# Values estimated by a neural network (not first-principles results)

Q: What does ML-r²SCAN+U give for HfScMnGaO6 (R3m) (remark: without LO-TO splitting)?
A: The highest zone-center phonon is 727 cm⁻¹.

Task: estimate the ML-r²SCAN0 result for Sr2Si3O8 (P2_1/c) (remark: without LO-TO splitting).
Answer: highest zone-center phonon 1173 cm⁻¹

Q: What does ML-r²SCAN+U give for Tl4Fe3CoI3Cl9 (Pnma) (remark: without LO-TO splitting)?
A: The highest zone-center phonon is 318 cm⁻¹.

Q: What does ML-r²SCAN give for La2Sn2O7 (P1) (remark: without LO-TO splitting)?
A: The highest zone-center phonon is 702 cm⁻¹.

Task: estimate the ML-PBEsol+U result for EuWTeO6 (P-31c) (remark: without LO-TO splitting).
Answer: highest zone-center phonon 740 cm⁻¹

Task: estimate the ML-r²SCAN result for NbGaB6Mo2 (R-3m) (remark: without LO-TO splitting).
Answer: highest zone-center phonon 833 cm⁻¹

Task: estimate the ML-r²SCAN+rVV10 result for CdI2 (P-3m1) (remark: without LO-TO splitting).
Answer: highest zone-center phonon 146 cm⁻¹

Task: estimate the ML-r²SCAN+rVV10 result for CaZnSe2 (P3_1) (remark: without LO-TO splitting).
Answer: highest zone-center phonon 262 cm⁻¹

Q: What does ML-r²SCAN+rVV10 give for Mg6MnSe8 (Fm-3m) (remark: without LO-TO splitting)?
A: The highest zone-center phonon is 297 cm⁻¹.

Q: What does ML-r²SCAN+rVV10 give for YSr2Cu2O4Se2 (I4/mmm) (remark: without LO-TO splitting)?
A: The highest zone-center phonon is 585 cm⁻¹.

Q: What does ML-r²SCAN give for RbK2AsO4 (I-42m) (remark: without LO-TO splitting)?
A: The highest zone-center phonon is 781 cm⁻¹.

Q: What does ML-r²SCAN+U+rVV10 give for RaCoO3 (P63/mmc) (remark: without LO-TO splitting)?
A: The highest zone-center phonon is 646 cm⁻¹.